Machine-learning estimates, not calculations

Calculations on hexagonal magnesium(10-10) on top of cubic lithium selenide (111) with estimated r2SCAN+rVV10 (remark: this method failed a lab check: work of separation) yield a work of separation of 0.35 J/m^2. With estimated r2SCAN+rVV10, we obtain for tetragonal praseodymium oxyiodide (001) on top of cubic beryllium selenide (100) a work of separation of 0.2 J/m^2. With estimated r2SCAN+rVV10, we obtain for bcc niobium(110) on top of orthorhombic Cs2P3(001) (remark: this method failed a lab check: work of separation) a work of separation of 0.34 J/m^2. Calculations on Im-3m W(110) on P-31m PbSb2O6(10-11) with estimated r2SCAN+rVV10 (remark: this method failed a lab check: work of separation) yield a work of separation of 2.66 J/m^2. Calculations on cubic SrHg(111) on top of orthorhombic ruthenium diboride (110) with estimated r2SCAN+rVV10 yield a work of separation of 1.98 J/m^2. With estimated r2SCAN+rVV10, we obtain for D022 NbGa3(112) on top of monoclinic Ta2Te3(20-1) a work of separation of 0.81 J/m^2. Calculations on Fm-3m TaN(100) on P21/m TaSe3(10-1) with estimated r2SCAN+rVV10 yield a work of separation of 0.97 J/m^2. With estimated r2SCAN+rVV10, we obtain for tetragonal CoPt(100) on top of tetragonal AlInP2(112) [zincblende (110)] (remark: this method failed a lab check: work of separation) a work of separation of 2.32 J/m^2. With estimated r2SCAN+rVV10, we obtain for zirconium(0001)/magnesium oxide (110) (rock salt type) (remark: this method failed a lab check: a work of adhesion's change between two substrates) a work of separation of 2.47 J/m^2. Calculations on rhombohedral nickel carbide (01-12) on top of hcp thallium(10-11) with estimated r2SCAN+rVV10 yield a work of separation of 2.38 J/m^2. Calculations on hexagonal niobium diboride (11-20) on top of fcc platinum(111) with estimated r2SCAN+rVV10 yield a work of separation of 4.87 J/m^2. With estimated r2SCAN+rVV10, we obtain for Fm-3m InTe(100) on Im-3m Cs(110) a work of separation of 0.75 J/m^2. With estimated r2SCAN+rVV10, we obtain for cubic CoGa(110) on top of monoclinic gallium(III) selenide (010) (remark: this method failed a lab check: work of separation) a work of separation of 1 J/m^2. Calculations on hexagonal YCu5(0001) on top of rhombohedral Sb2Te2Se(0001) with estimated r2SCAN+rVV10 (remark: this method failed a lab check: work of separation) yield a work of separation of 1.17 J/m^2. Calculations on AuCu3-type TmIn3(110) on top of fcc aluminum(110) with estimated r2SCAN+rVV10 yield a work of separation of 1.62 J/m^2. With estimated r2SCAN+rVV10, we obtain for cubic erbium antimonide (100) on top of rhombohedral Bi2GeTe4(0001) (remark: this method failed a lab check: work of separation) a work of separation of 0.43 J/m^2. With estimated r2SCAN+rVV10, we obtain for tetragonal manganese aluminum (001) on top of orthorhombic AlInN2(010) [wurtzite (10-10)] (remark: this method failed a lab check: work of separation) a work of separation of 2.69 J/m^2. Calculations on C15 ScNi2(100) on top of tetragonal molybdenum disilicide (001) with estimated r2SCAN+rVV10 yield a work of separation of 3.85 J/m^2. With estimated r2SCAN+rVV10, we obtain for orthorhombic lanthanum gallate (001) on top of cubic potassium tantalate (110) a work of separation of 2.99 J/m^2. Calculations on tetragonal zirconium dihydride (101) on top of rhombohedral HgIn(01-12) with estimated r2SCAN+rVV10 yield a work of separation of 1.55 J/m^2. With estimated r2SCAN+rVV10, we obtain for I4/m Zr5Te4(100) on Pm-3m MgAg(100) a work of separation of 0.92 J/m^2. With estimated r2SCAN+rVV10, we obtain for hexagonal titanium diboride (0001) on top of hafnium oxide (010) [Pbca] (remark: this method failed a lab check: work of separation) a work of separation of 3.55 J/m^2. With estimated r2SCAN+rVV10, we obtain for L12 ScRh3(111) on top of orthorhombic platinum tetrafluoride (100) (remark: this method failed a lab check: work of separation) a work of separation of 2.89 J/m^2. Calculations on A15 Nb3Te(110) on top of hexagonal magnesium diboride (10-11) with estimated r2SCAN+rVV10 yield a work of separation of 4.1 J/m^2. Calculations on Fd-3m TiW(100) [bcc (100)] on P6/mmm HfB2(10-11) with estimated r2SCAN+rVV10 yield a work of separation of 4.06 J/m^2. With estimated r2SCAN+rVV10, we obtain for cubic MgPd(110) on top of orthorhombic strontium pyroniobate (010) (remark: this method failed a lab check: work of separation) a work of separation of 0.96 J/m^2. With estimated r2SCAN+rVV10, we obtain for cubic thorium mononitride (111) on top of rhombohedral aluminum fluoride (0001) (remark: this method failed a lab check: work of separation) a work of separation of 1.91 J/m^2. With estimated r2SCAN+rVV10, we obtain for cubic niobium carbide (100) on top of tetragonal Hf3Ge2(100) a work of separation of 2.9 J/m^2. Calculations on Cmcm TiSi2(010) on Pm-3m VRh3(100) with estimated r2SCAN+rVV10 yield a work of separation of 4.83 J/m^2. Calculations on P4/mmm BaNb4O6(001) on P4/mmm NbRu(101) with estimated r2SCAN+rVV10 yield a work of separation of 2.73 J/m^2. Calculations on cubic holmium monotelluride (100) on top of tetragonal barium orthostannate (001) with estimated r2SCAN+rVV10 (remark: this method failed a lab check: work of separation) yield a work of separation of 1.09 J/m^2. Calculations on orthorhombic bismuth sulfide (100) on top of hexagonal silicon nitride (10-10) with estimated r2SCAN+rVV10 yield a work of separation of 0.94 J/m^2.